Estimates for ideal, clean interfaces

{"compound": "Pnma Sr2Si(100)/Pbam Pb3O4(100)", "method": "ML-r2SCAN+rVV10", "work of separation [J/m²]": 1.73}
{"compound": "P4/nmm HfSiS(001)/I-42d CuBS2(110)", "method": "ML-r2SCAN+rVV10", "remark": "this method failed a lab check: work of separation", "work of separation [J/m²]": 0.34}
{"compound": "P4/mmm NbIr(101)/Fm-3m Pt(100)", "method": "ML-r2SCAN+rVV10", "work of separation [J/m²]": 5.39}
{"compound": "Fm-3m Na2S(111)/F-43m AlP(111)B", "method": "ML-r2SCAN+rVV10", "work of separation [J/m²]": 0.36}
{"compound": "Fm-3m ScSb(100)/Pnma SrNbO3(010)", "method": "ML-r2SCAN+rVV10", "work of separation [J/m²]": 1.69}
{"compound": "Fm-3m Ni(111)/Im-3m Na(110)", "method": "ML-r2SCAN+rVV10", "work of separation [J/m²]": 1.54}
{"compound": "I41/a CaZnF4(112) on Cmc21 Rb2S3(110)", "method": "ML-r2SCAN+rVV10", "work of separation [J/m²]": 0.54}
{"compound": "I41md NbP(101)/Fm-3m ZrO2(111)", "method": "ML-r2SCAN+rVV10", "remark": "this method failed a lab check: work of separation", "work of separation [J/m²]": 1.28}
{"compound": "In(101) coating on NbC(110)", "method": "ML-r2SCAN+rVV10", "remark": "this method has passed no lab check, and failed one on pairs that react", "work of separation [J/m²]": 2.32}
{"compound": "P63/mmc PtSn(10-10)/Cmce Ga(111)", "method": "ML-r2SCAN+rVV10", "work of separation [J/m²]": 1.82}
{"compound": "Fm-3m Ag(111)/Pm-3m TaIr3(111)", "method": "ML-r2SCAN+rVV10", "work of separation [J/m²]": 3.35}
{"compound": "P63/mmc Sr(0001)/Fddd TiSi2(111)", "method": "ML-r2SCAN+rVV10", "work of separation [J/m²]": 1.88}